crystal & symmetry & case & functional & remark & result \\
\hline
Ba-Au-Ga compound BaAu$_2$Ga$_2$ & Pnma & - & ML-r2SCAN & - & elastic shear modulus 20 GPa \\
C$_8$H$_8$O$_2$Se & P$\bar{1}$ & - & ML-r2SCAN+rVV10 & - & enthalpy of formation -0.2 eV atom⁻¹ \\
CuFO$_3$V & P2$_1$ & - & ML-r2SCAN+U and HSE06 & - & ion-clamped dielectric constant 4.7 \\
SrCa2F6 & P-6 & (0001) surface & ML-r2SCAN & - & E$_{surf}$ 0.6 J/m² \\
barium hafnium titanium oxide Ba$_4$HfTi$_3$O$_{12}$ & I4mm & Ba vacancy migration, ion charge: 2, path: the easiest & ML-HSE06 on a learned potential's paths & - & E$_m$ 4.4 eV \\
Ga$_2$GeP$_4$Zn(110) slab & Pmn2$_1$ & - & an ML model of the study of adsorption in HSE06 (starting from r2SCAN+rVV10's structures) & - & HSE06 adsorption energy of H 0.4 eV \\
CaSi2PdSeO10 & R-3 & - & ML-r2SCAN & - & enthalpy of formation -1.9 eV atom⁻¹ \\
Fr2KNiF6 & I4/mmm & - & ML-r2SCAN+U & without LO-TO splitting & highest phonon wavenumber at q = 0 (without LO–TO splitting) 575 cm^-1 \\
Al$_x$Ga$_{1-x}$As (x = 0.125)/Ge$_{1-x}$Sn$_x$ (x = 0.09375) interface on GaAs(001) & - & - & ML-HSE06+SOC & this method failed a lab check & conduction band discontinuity ΔE$_c$ (positive if higher in Ge$_{0.90625}$Sn$_{0.09375}$) -0.2 eV \\
calcium platinum fluoride CaPtF$_6$ & P$\bar{3}$1c & - & ML-r2SCAN & - & elastic shear modulus 14 GPa \\
Zn (0001)/fluorite-structured SrF$_2$ (111) interface & - & - & ML-r2SCAN+rVV10 with HSE06 band edges & - & electron barrier height 3.4 eV \\
NaSbO$_3$/LaAl$_x$Lu$_{1-x}$O$_3$ (x = 0.5) interface on LaAl$_{0.5}$Lu$_{0.5}$O$_3$(001) & - & - & an ML model of a dielectric-dependent hybrid+SOC & this method failed a lab check & conduction band discontinuity ΔE$_c$ (positive if higher in LaAl$_{0.5}$Lu$_{0.5}$O$_3$) 3.9 eV \\